Estimated by a model fitted to DFT

| Compound | Symmetry | System | Method | Remark | Result |
|---|---|---|---|---|---|
| diamond cubic Si | Fd-3m | interstitial Be complexed with interstitial Cl | ML-estimated hybrid DFT (HSE06) | shallow levels aren't counted | transition level above valence band (+1/0) 1.13 eV |
| hexagonal GeO₂ | - | Ge-site In complexed with interstitial Be | surrogate hybrid DFT (HSE06) | - | binding energy (positive if they attract) (In_Ge(-1) + Be_i(0) → In_Ge–Be_i(-1)) 0.82 eV |
| ordered zinc-blende SiGe | F-43m | Pd hopping between interstitial positions, q=+2 | estimated DFT (r2SCAN) | - | migration barrier 0.64 eV |
| 2H-MoS₂ | P6₃/mmc | Mo-site Mg complexed with interstitial H | ML-hybrid DFT (HSE06) | - | binding energy (positive if they attract) (Mg_Mo(-2) + H_i(0) → Mg_Mo–H_i(-2)) 1.37 eV |
| monoclinic HfO2 | P21/c | F on O's site next to Nb on Hf's site | estimated hybrid DFT (HSE06) | shallow levels aren't counted | transition level above valence band (+2/+1) 3.39 eV |
| wurtzite GaN | P6₃mc | Cr hopping between interstitial positions, q=0 | surrogate DFT (r2SCAN) | - | migration barrier 1.55 eV |
| beta-Ga₂O₃ | C2/m | O-site N complexed with Ga-site Sn | ML-estimated hybrid DFT (HSE06) | - | binding energy (positive if they attract) (N_O(+4) + Sn_Ga(+1) → N_O–Sn_Ga(+5)) -2.04 eV |
| hexagonal La2O3 | P-3m1 | Si on La's site next to interstitial C | ML-predicted hybrid DFT (HSE06) | - | binding energy (positive if they attract) (Si_La(+1) + C_i(+2) → Si_La–C_i(+3)) 1.75 eV |
| cubic Y2O3 | Ia-3 | Cu on Y's site next to Sn on Y's site | estimated hybrid DFT (HSE06) | shallow levels aren't counted | transition level above valence band (0/-1) 2.4 eV |
| monoclinic ZrO₂ | P2₁/c | Zr-site La complexed with Zr-site Re | ML-estimated hybrid DFT (HSE06) | - | binding energy (positive if they attract) (Fermi level at the conduction band's bottom) -0.08 eV |
| zinc-blende GaAs | - | As antisite on the Ga site complexed with an As vacancy | estimated hybrid DFT (HSE06) | shallow levels aren't counted | transition level below conduction band (0/-1) 0.42 eV |
| α-Al2O3 | R-3c | As on O's site next to W on Al's site | ML-predicted hybrid DFT (HSE06) | shallow levels aren't counted | transition level below conduction band (-1/-2) 1.12 eV |